Machine-learning estimates, not calculations

Q: What does ML-r2SCAN+rVV10 give for a Cu(111) coating on TiAl-terminated Ti3AlN(001) (antiperovskite structure) (remark: this method has passed no lab check, and failed one on pairs that react)?
A: The interfacial cleavage energy is 3.1 J/m².